Estimated by a model fitted to DFT

estimated r²SCAN+rVV10 gives cubic Mo3Si(110) grown on orthorhombic CrB(010) an ideal work of separation of 5.57 J m-2.
estimated r²SCAN+rVV10 gives Pm-3m YbHg(111) on Fm-3m TiN(100) an ideal work of separation of 1.45 J m-2.
estimated r²SCAN+rVV10 predicts that tetragonal CoPt(100) grown on GaSe(0001) [P63/mmc] (remark: this method failed a lab check: work of separation) has an ideal work of separation of 0.93 J m-2.
estimated r²SCAN+rVV10 predicts that I4/m Ti4O5(101) on R-3m RbLaSe2(0001) (remark: this method failed a lab check: work of separation) has an ideal work of separation of 0.25 J m-2.
estimated r²SCAN+rVV10 gives Pm-3m HoTl(100) on Pm-3m NdCd(110) an ideal work of separation of 2.21 J m-2.
estimated r²SCAN+rVV10 gives Pm-3m RuAl(100) on Cmc21 Sr2Nb2O7(010) (remark: this method failed a lab check: work of separation) an ideal work of separation of 1.8 J m-2.
estimated r²SCAN+rVV10 gives CaCu5-type ThIr5(10-10) grown on fcc Cu(100) an ideal work of separation of 3.77 J m-2.
estimated r²SCAN+rVV10 gives tetragonal PtS(101) grown on cubic Ba2MgWO6(100) an ideal work of separation of 0.9 J m-2.